ML estimates for known or invented materials:

ML-r²SCAN with HSE06 band edges run on Zr3Au on Si(110), with Mo segregation (remark: this method failed a lab check) finished: electron barrier height = 0.36 eV
ML-r²SCAN with HSE06 band edges run on Lu5Si3 on Si(110), with Li segregation (remark: this method failed a lab check) finished: electron barrier height = 0.29 eV
ML-r²SCAN with HSE06 band edges run on Ni2In3 on c-BN(110) (remark: this method failed a lab check) finished: electron barrier height = 2.40 eV
ML-r²SCAN with HSE06 band edges run on VB on Si(001), with Sn segregation (remark: this method failed a lab check) finished: electron barrier height = 0.49 eV
ML-r²SCAN with HSE06 band edges run on ScCu on H-terminated diamond(111) (remark: this method failed a lab check) finished: electron barrier height = 4.20 eV
ML-r²SCAN with HSE06 band edges run on Nb3Sb on InAlP2(110) (remark: this method failed a lab check) finished: electron barrier height = 1.01 eV
ML-r²SCAN with HSE06 band edges run on TiPt8 on GaN(10-10) (remark: this method failed a lab check) finished: electron barrier height = 1.07 eV
ML-r²SCAN with HSE06 band edges run on TaNi3 on AlGaAs2(110) (remark: this method failed a lab check) finished: electron barrier height = 0.83 eV
ML-r²SCAN with HSE06 band edges run on VRh3 on InGaP2(110) (remark: this method failed a lab check) finished: electron barrier height = 0.85 eV
ML-r²SCAN with HSE06 band edges run on TiIr on diamond(001) (remark: this method failed a lab check) finished: electron barrier height = 4.00 eV
ML-r²SCAN with HSE06 band edges run on ErSi on Ge(111) (remark: this method failed a lab check; 4f levels left out) finished: electron barrier height = 0.46 eV
ML-r²SCAN with HSE06 band edges run on Fe3Si on β-Ga2O3(-201) (remark: this method failed a lab check) finished: electron barrier height = 0.08 eV
ML-r²SCAN with HSE06 band edges run on TaSn2 on InGaP2(001) (remark: this method failed a lab check) finished: electron barrier height = 0.96 eV
ML-r²SCAN with HSE06 band edges run on Ti3Rh5 on Cd2SeTe(001) (remark: this method failed a lab check) finished: electron barrier height = 0.11 eV
ML-r²SCAN with HSE06 band edges run on NiAl on 4H-SiC(000-1) (remark: this method failed a lab check) finished: electron barrier height = 1.49 eV
ML-r²SCAN with HSE06 band edges run on Mg3La on α-Ga2O3(11-20) (remark: this method failed a lab check) finished: electron barrier height = 0.05 eV
ML-r²SCAN with HSE06 band edges run on Au5Sn on 4H-SiC(0001) (remark: this method failed a lab check) finished: electron barrier height = 1.55 eV
ML-r²SCAN with HSE06 band edges run on YZn on 3C-SiC(001) (remark: this method failed a lab check) finished: electron barrier height = 0.40 eV
ML-r²SCAN with HSE06 band edges run on NiGa on AlN(10-10) (remark: this method failed a lab check) finished: electron barrier height = 2.82 eV
ML-r²SCAN with HSE06 band edges run on Nb5Sb4 on ZnO(000-1) (remark: this method failed a lab check) finished: electron barrier height = 0.18 eV
ML-r²SCAN with HSE06 band edges run on YCu2 on Ga2AsSb(001) (remark: this method failed a lab check) finished: electron barrier height = -0.17 eV
ML-r²SCAN with HSE06 band edges run on Nb3Sn on InGaP2(110) (remark: this method failed a lab check) finished: electron barrier height = 0.83 eV
ML-r²SCAN with HSE06 band edges run on Y3Au2 on SiGe(001) (remark: this method failed a lab check) finished: electron barrier height = 0.30 eV
ML-r²SCAN with HSE06 band edges run on Sb on InAlP2(001) (remark: this method failed a lab check) finished: electron barrier height = 1.10 eV